# Properties predicted by machine learning

According to ML-r²SCAN+rVV10, amorphous Al64Zr29Ti7 oxide (remark: a learned potential made the glass) has a formation energy relative to the pure elements of -3.36 eV atom⁻¹. At the ML-r²SCAN level, K₂ZrO₂(O₂) [C2/c] shows an effective mass of a hole (m*h) of 7.1 m₀. At the ML-r²SCAN level, CeNiSn [Pnma] shows a bulk modulus B0 of 79 GPa. At the ML-r²SCAN+rVV10 with HSE06 band edges level, Se-site N (NSe) in GeSeS [P2₁/c] (remark: further charges may be stable) shows an acceptor level (0/−1) above Ev of 1.00 eV. According to ML-r²SCAN and r²SCAN+rVV10, Sr₄TeSe₂S [Imma] has a high-frequency dielectric constant ε∞ of 4.83. According to ML-r²SCAN+rVV10 and PBEsol+U, Mg₃MnTe₄ [P4̄m2] has a static εr of 8.0. At the ML-r²SCAN+rVV10 with HSE06 band edges level, monolayer BiOI on TaC(100) (remark: this method failed a lab check) shows a φBn of -0.61 eV. According to ML-r²SCAN+U, Ca₁₀V₄Cr₆S₃₅ [Imm2] has an effective mass of a hole (m*h) of 7.2 m₀.